Estimated by a model fitted to DFT

Q: What does ML-predicted r2SCAN+rVV10 give for F-43m GaSb(110) on R-3 BaSnF6(11-20)?
A: The W_sep is 0.22 J m-2.

Q: What does ML-predicted r2SCAN+rVV10 give for TiO2(100) [P4_2/mnm] grown on Mg2SiO4(101) [Pnma]?
A: The W_sep is 1.34 J m-2.

Q: What does ML-predicted r2SCAN+rVV10 give for CuAlS2(110) [I-42d] grown on BN(100) [F-43m]?
A: The W_sep is 1.48 J m-2.

Task: estimate the ML-predicted r2SCAN+rVV10 result for TiSi(001) [Pnma] grown on Pd(110) [Fm-3m].
Answer: W_sep 4.15 J m-2

Q: What does ML-predicted r2SCAN+rVV10 give for NdSb(100) [Fm-3m] grown on La10Si8O3(10-10) [P6/mmm]?
A: The W_sep is 1.22 J m-2.

Task: estimate the ML-predicted r2SCAN+rVV10 result for WC(11-20) [P-6m2] grown on CaSb2O6(10-11) [P-31m] (remark: this method failed a lab check: work of separation).
Answer: W_sep 2.76 J m-2

Q: What does ML-predicted r2SCAN+rVV10 give for NbSe2(0001) [P6_3/mmc] grown on ZrH2(101) [I4/mmm]?
A: The W_sep is 1.44 J m-2.

Task: estimate the ML-predicted r2SCAN+rVV10 result for MgPd(110) [Pm-3m] grown on NiSb(10-10) [P6_3/mmc].
Answer: W_sep 1.57 J m-2

Q: What does ML-predicted r2SCAN+rVV10 give for LaCuO3(01-12) [R-3c] grown on KPrS2(10-14) [R-3m] (remark: this method failed a lab check: work of separation)?
A: The W_sep is 1.69 J m-2.

Q: What does ML-predicted r2SCAN+rVV10 give for W(110) bonded to antifluorite-structured Na2O(110) (remark: this method failed a lab check: a work of adhesion's change between two substrates)?
A: The W_sep is 1.55 J m-2.

Task: estimate the ML-predicted r2SCAN+rVV10 result for TaC(100) [Fm-3m] grown on Na3OCl(110) [Pm-3m] (remark: this method failed a lab check: work of separation).
Answer: W_sep 0.52 J m-2

Task: estimate the ML-predicted r2SCAN+rVV10 result for RbHoSe2(10-14) [R-3m] grown on B6P(10-11) [R-3m].
Answer: W_sep 1.18 J m-2

Task: estimate the ML-predicted r2SCAN+rVV10 result for V2GaC(0001) [P6_3/mmc] grown on YB2(10-11) [P6/mmm].
Answer: W_sep 3.77 J m-2

Q: What does ML-predicted r2SCAN+rVV10 give for Pm-3m YPd3(100) on I-42d CuPN2(101) (remark: this method failed a lab check: work of separation)?
A: The W_sep is 3.13 J m-2.

Q: What does ML-predicted r2SCAN+rVV10 give for Fm-3m Au(111) on P21/c Ba2TiO4(001) (remark: this method failed a lab check: work of separation)?
A: The W_sep is 0.7 J m-2.

Task: estimate the ML-predicted r2SCAN+rVV10 result for Mo2B(211) [I4/mcm] grown on Pt(100) [Fm-3m].
Answer: W_sep 5.19 J m-2